At the ML-hybrid DFT (HSE06) level, Na3AgSb4W8O32 (P1) shows an electronic contribution to the dielectric constant of 4.14.